A fitted model's guesses for possibly hypothetical materials (not simulated directly)

With ML-r²SCAN, we obtain for non-crystalline B7Fe73Si6Y14 (remark: a learned potential made the glass; the modulus is about 15% above a fully relaxed glass's) a modulus of elasticity of 106 GPa.